# Machine-learning estimates

According to ML-r²SCAN+rVV10, monolayer α-In2Se3 (tetrahedral In down) on Pd(100) has a unrelaxed work of separation of 1.85 J/m². According to ML-r²SCAN+rVV10, Zr (10-10)/single-layer WS2 has a unrelaxed work of separation of 2.11 J/m². According to ML-r²SCAN+rVV10, Tl (10-10)/single-layer BiOI has a unrelaxed work of separation of 0.32 J/m². According to ML-r²SCAN+rVV10, monolayer SnS2 on Cd(10-10) has a unrelaxed work of separation of 0.50 J/m². According to ML-r²SCAN+rVV10, RuAl (110)/single-layer SnSe has a unrelaxed work of separation of 2.73 J/m². At the ML-r²SCAN+rVV10 level, monolayer Sb2Te3 on WSi2(110) shows a unrelaxed work of separation of 1.38 J/m². According to ML-r²SCAN+rVV10, PdTe2/single-layer MoSSe (S side down) has a unrelaxed work of separation of 0.29 J/m². According to ML-r²SCAN+rVV10, NbSe2/single-layer WSSe (S side down) has a unrelaxed work of separation of 0.30 J/m². According to ML-r²SCAN+rVV10, monolayer MoTe2 on Au(100) has a unrelaxed work of separation of 0.86 J/m². According to ML-r²SCAN+rVV10, Ag (100)/single-layer SnSe2 has a unrelaxed work of separation of 1.10 J/m². At the ML-r²SCAN+rVV10 level, As (01-12)/single-layer BiOBr shows a unrelaxed work of separation of 0.27 J/m². According to ML-r²SCAN+rVV10, ZrSiSe/single-layer SnSe has a unrelaxed work of separation of 0.38 J/m². According to ML-r²SCAN+rVV10, Sn (100)/single-layer ZrS3 has a unrelaxed work of separation of 0.36 J/m². According to ML-r²SCAN+rVV10, 1T-TaS2/single-layer h-BN has a unrelaxed work of separation of 0.28 J/m². At the ML-r²SCAN+rVV10 level, TiN (100)/single-layer WS2 shows a unrelaxed work of separation of 0.66 J/m². According to ML-r²SCAN+rVV10, monolayer Bi2Te3 on Ta(111) has a unrelaxed work of separation of 4.16 J/m². According to ML-r²SCAN+rVV10, ZrSiSe/single-layer MoTe2 has a unrelaxed work of separation of 0.31 J/m². According to ML-r²SCAN+rVV10, NiAl (110)/single-layer SnS has a unrelaxed work of separation of 1.08 J/m². According to ML-r²SCAN+rVV10, TaSe2/single-layer PtSe2 has a unrelaxed work of separation of 0.30 J/m². At the ML-r²SCAN+rVV10 level, monolayer MoSi2N4 on Ga(010) shows a unrelaxed work of separation of 0.25 J/m². At the ML-r²SCAN+rVV10 level, RuO2 (110)/single-layer SnO shows a unrelaxed work of separation of 1.58 J/m². At the ML-r²SCAN+rVV10 level, monolayer HfS2 on ZrSiSe shows a unrelaxed work of separation of 0.25 J/m². At the ML-r²SCAN+rVV10 level, PtTe/single-layer MoSSe (Se side down) shows a unrelaxed work of separation of 0.34 J/m². At the ML-r²SCAN+rVV10 level, AuAl2 (111)/single-layer ZrS3 shows a unrelaxed work of separation of 1.83 J/m².